Values estimated by a neural network for possibly hypothetical materials (not calculations):

ML-HSE06 with spin–orbit coupling gives Al0.9375Ga0.0625As0.5P0.5/In0.5Al0.3125Ga0.1875P on GaAs(001) an estimated band gap of In0.5Al0.3125Ga0.1875P of 2.2 eV. ML-HSE06 with spin–orbit coupling gives In0.0625Ga0.9375As/GaAs, coherently strained to (001)-oriented GaAs an estimated band gap of GaAs of 1.3 eV. ML-HSE06 with spin–orbit coupling gives In0.625Al0.375As0.75P0.25/In0.25Al0.6875Ga0.0625As, coherently strained to (110)-oriented InP an estimated band gap of In0.25Al0.6875Ga0.0625As of 1.6 eV. ML-HSE06 with spin–orbit coupling gives In0.1875Ga0.8125P/InAs on GaAs(001) an estimated band gap of InAs of 0.36 eV. ML-HSE06 with spin–orbit coupling gives In0.125Ga0.875Sb/In0.5Al0.5As, coherently strained to (110)-oriented GaSb an estimated band gap of In0.5Al0.5As of 0.8 eV. ML-HSE06 with spin–orbit coupling predicts that Al0.1875Ga0.8125N/ZnO, coherently strained to (10−10)-oriented ZnO has an estimated band gap of ZnO of 2.6 eV. ML-HSE06 with spin–orbit coupling gives Si/AlAs0.875Sb0.125, coherently strained to (110)-oriented Ge0.875Sn0.125 an estimated band gap of AlAs0.875Sb0.125 of 1.7 eV. ML-HSE06 with spin–orbit coupling predicts that AlSb/GaAs, coherently strained to (001)-oriented InAs has an estimated band gap of GaAs of 0.29 eV. ML-HSE06 with spin–orbit coupling gives In0.6875Ga0.3125As/In0.375Al0.625As0.75Sb0.25, coherently strained to (001)-oriented In0.5625Ga0.4375As an estimated band gap of In0.375Al0.625As0.75Sb0.25 of 1.3 eV. ML-HSE06 with spin–orbit coupling predicts that Hg0.25Cd0.6875Mg0.0625Te/InSb, coherently strained to (001)-oriented CdTe has an estimated band gap of InSb of 0.10 eV. ML-HSE06 with spin–orbit coupling gives In0.0625Ga0.9375N/Mg0.1875Cd0.25Zn0.5625O, coherently strained to (10−10)-oriented ZnO an estimated band gap of Mg0.1875Cd0.25Zn0.5625O of 2.4 eV. ML-HSE06 with spin–orbit coupling predicts that In0.75Ga0.25As0.625Sb0.375/In0.1875Al0.3125Ga0.5Sb, coherently strained to (110)-oriented InP0.5Sb0.5 has an estimated band gap of In0.1875Al0.3125Ga0.5Sb of 0.8 eV.